Estimates, from a fitted model

# ML-estimated electron effective mass [m₀]; ML-estimated bulk modulus B [GPa]; ML-estimated band gap E_g [electron-volts]; ML-estimated coefficient of thermal conductivity [W/(m K)]
As5NaSnZn5 | 0.175 51 0.77 1.38
Cd2Si | 0.155 63 0.51 7.4
EuFeO6Zn3 | 7.3 140 2.41 4.36